# Neural-network predictions for known or invented materials

We ran ML-r²SCAN+rVV10 on amorphous Ti48La38Lu14 oxide (remark: a learned potential made the glass) and found that its Young's modulus is 100 GPa.
When amorphous Co-W-N-Ti (28 at.% W, 18 at.% N and 17 at.% Ti, balance Co) is calculated with ML-r2SCAN meta-GGA (remark: a learned potential made the glass; the modulus is about 15% above a fully relaxed glass's), the Young's modulus is 189 GPa.